Predictions of a model fitted to DFT (not simulated directly).

ML-HSE06+SOC run on AlxGa1−xN (x = 0.125)/InxAl1−xN (x = 0.1875), coherently strained to (10−10)-oriented Al0.75Ga0.25N (remark: this method failed a lab check) finished: electron barrier from the first layer into the second = 0.04 eV
ML-HSE06+SOC run on InxGa1−xAs (x = 0.875)/Si0.28125Ge0.65625Sn0.0625, coherently strained to (001)-oriented GaAs (remark: this method failed a lab check) finished: electron barrier from the first layer into the second = 0.59 eV
ML-HSE06+SOC run on Zn0.3125Mg0.6875S0.0625Te0.9375/Hg0.375Cd0.625S0.25Te0.75, coherently strained to (110)-oriented CdTe (remark: this method failed a lab check) finished: electron barrier from the first layer into the second = -1.32 eV
ML-HSE06+SOC run on InxGa1−xAs (x = 0.1875)/GaP1−xSbx (x = 0.75), coherently strained to (001)-oriented GaP0.625Sb0.375 (remark: this method failed a lab check) finished: electron barrier from the first layer into the second = 0.48 eV